Q: What does ML-r2SCAN give for a-HfO2 with a Mn3Ni overlayer, with 7 interfacial O atoms per nm² (remark: a learned potential made the glass)?
A: The unrelaxed work of separation is 2.83 J/m².

Task: estimate the ML-HSE06 result for Bi2Hf31Ti11O88 [P1].
Answer: estimated band gap 2.34 eV

Task: estimate the ML-r2SCAN result for a (110)-oriented Cr2Co10Ni30W3 surface [I212121].
Answer: surface energy 2.47 J/m2

Task: estimate the ML-r2SCAN+rVV10 with HSE06 band edges result for Tl(0001) bonded to BaO-terminated BaZrO3(001) (cubic perovskite structure).
Answer: electron barrier 1.87 eV

Q: What does ML-r2SCAN+U give for Zr9VO20 [P1]?
A: The bulk modulus is 188 GPa.

Task: estimate the ML-r2SCAN+rVV10 with HSE06 band edges result for the cubic GaAs(110)/trigonal MgCl2(0001) heterojunction.
Answer: valence offset (film less substrate) 3.74 eV

Q: What does ML-r2SCAN give for a (101)-oriented LuCu2O4 surface [I41/a]?
A: The surface energy is 1.71 J/m2.

Task: estimate the ML-r2SCAN+rVV10 result for cubic YP(100) on an orthorhombic MgB7(010) substrate (remark: this method failed a lab check).
Answer: work of separation 1.48 J/m²

Q: What does ML-r2SCAN+rVV10 give for cubic LuIr2(111) on a cubic La(111) substrate (remark: this method failed a lab check)?
A: The work of separation is 3.88 J/m².

Q: What does ML-r2SCAN give for CrNiPt14 [P-6m2]?
A: The formation energy is -0.06 eV/atom.

Task: estimate the ML-r2SCAN result for paired Ta-on-Os and Os-on-Ta antisites in Ta6B7Os3W [Cm] (charge: 0).
Answer: energy to exchange two nearby atoms 0.29 eV

Q: What does ML-r2SCAN give for the (111) surface of ZrTaCN [P4/nmm]?
A: The work function is 3.07 eV.

Q: What does ML-r2SCAN+rVV10 give for Ca(001) on Hf-ended SrHfO3(101) (orthorhombic perovskite structure) (remark: this method failed a lab check)?
A: The work of separation is 1.34 J/m².

Q: What does ML-r2SCAN give for BaGa3Si [I4mm]?
A: The estimated band gap is 0.00 eV.

Q: What does ML-r2SCAN+U and HSE06 give for CuAlO(PO4) [P21/c]?
A: The electronic permittivity is 2.70.

Q: What does ML-r2SCAN+rVV10 give for the (110) surface of LiBiSe2 [P41212]?
A: The ionization potential is 5.19 eV.

Q: What does ML-r2SCAN give for crystalline Ta3Be on amorphous ZrO2 (remark: a learned potential made the glass; this method failed a lab check)?
A: The effective work function is 3.70 eV.

Task: estimate the ML-PBEsol result for La3Nb9Zn15Ir35 [C2/m].
Answer: resistivity at 300 K 57 μΩ cm

Task: estimate the ML-r2SCAN+rVV10 result for 1L-BiOBr on a RuO2(110) electrode.
Answer: unrelaxed work of separation 0.40 J/m²

Q: What does ML-r2SCAN+U on a learned potential's paths give for interstitial Ba (Ba_i) diffusion in Ba3P2Se7 [I4/mmm] (ion charge: 2, path: the easiest)?
A: The migration barrier is 0.78 eV.

Q: What does ML-r2SCAN+rVV10 give for LiTb2Bi4 [P-4m2]?
A: The formation energy is -0.74 eV/atom.

Task: estimate the ML-r2SCAN result for V4Fe4CoCu4Au3 [F-43m].
Answer: formation energy 0.04 eV/atom

Q: What does an ML model of a learned potential give for a-Ga7Ge5Si6Te82?
A: The density is 5.32 g/cm³.

Q: What does ML-HSE06 with spin–orbit coupling give for the In0.4375Al0.5625P0.1875Sb0.8125–In0.6875Al0.1875Ga0.125As0.75Sb0.25 heterointerface, (110) orientation, at the in-plane lattice constant of GaSb (remark: this method failed a lab check)?
A: The hole barrier from the first layer into the second is 0.21 eV.

Task: estimate the ML-r2SCAN+D3 result for a-Ge49Sb18Te33 (remark: a learned potential made the glass).
Answer: estimated gap without tail states 0.99 eV

Q: What does ML-r2SCAN give for Mg2OS [Pmmn] (remark: without LO-TO splitting)?
A: The highest zone-center phonon is 576 cm-1.

Q: What does ML-r2SCAN give for Y11Mg9Cu4 [Cmmm]?
A: The shear modulus is 23.7 GPa.

Q: What does ML-r2SCAN+rVV10 give for 1L-WSSe (S side down) on a VTe2 electrode?
A: The unrelaxed work of separation is 0.29 J/m².

Q: What does ML-r2SCAN+rVV10 with HSE06 band edges give for the orthorhombic GdGaO3(100)/rhombohedral RbNdO2(10-14) heterojunction (remark: 4f levels left out)?
A: The valence offset (film less substrate) is -1.22 eV.

Task: estimate the ML-r2SCAN+rVV10 result for a (100)-oriented MgS2 surface [Pa-3].
Answer: ionization potential 5.88 eV

Task: estimate the ML-HSE06 result for LiCN [Pmmn].
Answer: electronic permittivity 2.19

Q: What does ML-r2SCAN+rVV10 with HSE06 band edges give for cubic MgPd(110) deposited on tetragonal Ba4As2O(110) (remark: this method failed a lab check)?
A: The electron barrier is 0.53 eV.